A fitted model's guesses for known or invented materials (not simulated directly).

an ML model of the study of adsorption in HSE06+D4 (starting from r²SCAN+rVV10's structures) gives the (10-1) surface of HgNa2SiTe3Se (space group P1) an oxygen adsorption energy E_ads at the HSE06-D4 level of 0.87 eV.
ML-RPBE predicts that the (114) surface of CuPdRh (space group Immm) has an E_ads(O) from RPBE of 0.72 eV.
an ML model of the study of adsorption in HSE06 (starting from r²SCAN's structures) gives the (111) surface of LaSb (space group Fm-3m) an E_ads(O) from HSE06 of -1.11 eV.
ML-RPBE predicts that the (110) surface of YHf6N8 (space group Fm-3m) has an energy of adsorption of OH (GGA-RPBE) of -1.88 eV.
ML-RPBE gives the (11-2) surface of Zn2Tl2NbPd3Ba2 (space group Pm) an E_ads(O) from RPBE of -1.47 eV.
ML-RPBE predicts that the (001) surface of SnPd6Y (space group P4/mmm) has an E_ads(N) from RPBE of 0.68 eV.
an ML model of the study of adsorption in HSE06 (starting from r²SCAN+rVV10's structures) gives the (010) surface of RhTaO4 (space group C2/c) an E_ads(O) from HSE06 of 2.41 eV.
an ML model of the study of adsorption in HSE06 (starting from r²SCAN's structures) predicts that the (001) surface of MgAg2SiSe4 (space group I-42m) has an E_ads(H) from HSE06 of 1.54 eV.